# ML estimates for materials that may not exist (not first-principles results)

With ML-r2SCAN meta-GGA, we obtain for Ca3Ag4Al (#4) an E-modulus of 46 GPa. Calculations on Ti2Mo (#1) with ML-r²SCAN+rVV10 yield an E-modulus of 152 GPa. With ML-r2SCAN meta-GGA, we obtain for VCo2Ru2RhSe2 (#47) an E-modulus of 120 GPa. Calculations on Ca7La5Tl2Sn2N4 (#10) with ML-r²SCAN+rVV10 yield an E-modulus of 98 GPa. With ML-r2SCAN meta-GGA, we obtain for Ta16Nb11Os5 (#229) an E-modulus of 211 GPa. Calculations on Sr2In4Si4Ge2Bi3 (#119) with ML-r²SCAN+rVV10 yield an E-modulus of 41 GPa. With ML-r²SCAN+rVV10, we obtain for BeAl2Zn4Ga2Se11 (Pcca) an E-modulus of 66 GPa. Calculations on Mg2Sn2AsP3 (#5) with ML-r²SCAN+rVV10 yield an E-modulus of 72 GPa. Calculations on RhIrSi (Pnma) with ML-r2SCAN meta-GGA yield an E-modulus of 264 GPa. With ML-r²SCAN+rVV10, we obtain for SiRuBi (#12) an E-modulus of 104 GPa. Calculations on Ag8SbPt2Au2 (#139) with ML-r2SCAN meta-GGA yield an E-modulus of 86 GPa. With ML-r2SCAN meta-GGA, we obtain for Hf4W7Mn3Zn2 (C2) an E-modulus of 226 GPa.